Estimates only: a machine-learned model predicted what each named method would give, and no value below is a calculation or measurement. Some random noise has been added.

Result for a complex of a bismuth atom occupying a silicon lattice site and the silicon vacancy in 3C-SiC, estimated HSE06 hybrid DFT level, binding energy Eb (energy released on pairing) for neutral pair from neutral constituents: about 2.33 eV.
With estimated HSE06 hybrid DFT, the binding energy (positive if bound) for neutral pair from neutral constituents for interstitial Ag neighboring the O vacancy in m-hafnium(IV) oxide is 2.0 eV.
We consider interstitial Ag next to interstitial Nb in CuAu-I ordered InGaAs2 (P-4m2, an ordered alloy), for which the estimated HSE06 hybrid DFT binding energy (positive if they attract) (between neutral defects) is 0.3 eV.
When interstitial Mn next to interstitial Zr in wurtzite ZnO (P63mc) is treated with estimated HSE06 hybrid DFT, the binding energy (positive if they attract) (between neutral defects) is 0.9 eV.
Here the binding energy (positive if they attract) (between neutral defects) for the complex formed by a Cu dopant on a B site and a F dopant on an As site in zinc blende AsB is given by estimated HSE06 hybrid DFT as 2.8 eV.
The estimated HSE06 hybrid DFT result for the binding energy of the complex (positive if bound) for neutral defects of interstitial Hf next to interstitial Ni in 2H-WS2 (P63/mmc) is -0.1 eV.
For the Nb<sub>Ga</sub>–Cu<sub>i</sub> pair in CuAu-I ordered In<sub>0.5</sub>Ga<sub>0.5</sub>As (modeled as an ordered alloy), the estimated HSE06 hybrid DFT E<sub>b</sub> for neutral defects (> 0 is attractive) is 0.6 eV.
For Ge on Cu's site next to interstitial Na in Cu2O (Pn-3m), the E$_{bind}$ (positive means attraction) for neutral defects at the estimated HSE06 hybrid DFT level of theory is 0.86 eV.
